Machine-learning estimates, not calculations

estimated HSE06 predicts that a complex of a Be_Hf substitution and carbon on the hafnium site in m-HfO2 has a binding energy of the complex formed via Be_Hf(0) + C_Hf(0) → Be_Hf–C_Hf(0) of 1.53 eV. ML-predicted HSE06 gives a complex of arsenic in place of one carbon atom and arsenic substituting for carbon in 4H-SiC a charge-conserving binding energy for As_C(+1) + As_C(+1) → As_C–As_C(+2) of -0.53 eV.